ML estimates for materials that may not exist:

[ML-r2SCAN+rVV10 with HSE06 band edges] YRh2(100) (Fd-3m)/InAs(110) (F-43m) (remark: this method failed a lab check): electron barrier = -0.27 eV
[ML-r2SCAN+U] C4H16As2N2O8 (P21/c), at 300 K: isotopically pure lattice thermal conductivity = 1.89 W/(m K)
[ML-r2SCAN meta-GGA] In7Pb3N2 (110) (Pmna, #53): work function = 3.89 eV
[ML-r2SCAN+U] NiTi2O2(PO4)2 (P21/c), at 300 K: isotopically pure lattice thermal conductivity = 5.7 W/(m K)
[ML-r2SCAN+rVV10] Pm2AgHg (Fm-3m, #225) (remark: 4f levels left out): predicted band gap = 0.00 eV
[ML-r2SCAN+rVV10 with HSE06 band edges] SmSI(0001) (R-3m) on top of Ge(100) (Fd-3m), coincidence cell 4 (remark: 4f levels left out): valence offset (film less substrate) = -2.30 eV
[ML-r2SCAN+rVV10 with HSE06 band edges] ScBi3Te6 (R-3m), Bi vacancy, in the growth that favours it most (remark: further charges may be stable): formation energy with Fermi level in mid gap = 0.66 eV
[ML-r2SCAN+rVV10] LiCa2CuAs2 (11-20) (P-6m2, #187): ionization potential = 3.60 eV
[ML-r2SCAN meta-GGA] Ti3Mg deposited on HfO2 (remark: a learned potential made the glass; this method failed a lab check): effective work function = 3.39 eV
[ML-r2SCAN meta-GGA] BaRhAuP (001) (P4/nmm, #129): work function = 2.31 eV
[ML-r2SCAN+rVV10] ordered AcAgBi6Te7.5Se3.5 (P-1, #2): static dielectric constant = 82
[ML-r2SCAN+rVV10] AgMg6Ga2AlTe9 (P2/c, #13): formation energy = -0.71 eV per atom